Surrogate-model predictions

NaCl-type ThGe(100) on a cubic LaSe(100) substrate by ML-estimated r²SCAN+rVV10 -> work of separation per unit area 1.9 J/m2
cubic InSb(110) on a tetragonal ZnF2(100) substrate by ML-estimated r²SCAN+rVV10 -> work of separation per unit area 0.5 J/m2
I4/mcm Zr2Si(101) on Pm-3m MgAu(100) by ML-estimated r²SCAN+rVV10 -> work of separation per unit area 3 J/m2
δ-UO3(100) on a tetragonal InGaAs2(001) [zincblende (100)] substrate by ML-estimated r²SCAN+rVV10 -> work of separation per unit area 0.8 J/m2
rhombohedral BaNiF6(11-20) on an orthorhombic RuGa2(010) substrate by ML-estimated r²SCAN+rVV10 -> work of separation per unit area 2.3 J/m2
orthorhombic ScGe2(021) on a B2 ErMg(100) substrate by ML-estimated r²SCAN+rVV10 -> work of separation per unit area 2.8 J/m2
orthorhombic PtGe(101) on a rock-salt InTe(111) substrate by ML-estimated r²SCAN+rVV10 -> work of separation per unit area 1.6 J/m2
CsCl-type ThTe(110) on a tetragonal CuInS2(110) substrate by ML-estimated r²SCAN+rVV10 (remark: this method failed a lab check: work of separation) -> work of separation per unit area 1.8 J/m2
orthorhombic Na2S5(011) on a tetragonal BiOCl(001) substrate by ML-estimated r²SCAN+rVV10 -> work of separation per unit area 0.2 J/m2
tetragonal Ga2Te5(121) on a tetragonal Rb2HgO2(001) substrate by ML-estimated r²SCAN+rVV10 -> work of separation per unit area 0.3 J/m2
orthorhombic SrCaSi(001) on a hexagonal AlN(10-10) substrate by ML-estimated r²SCAN+rVV10 -> work of separation per unit area 1.4 J/m2
I41md NbAs(101) on Pm-3m Sc3InN(110) by ML-estimated r²SCAN+rVV10 -> work of separation per unit area 2.7 J/m2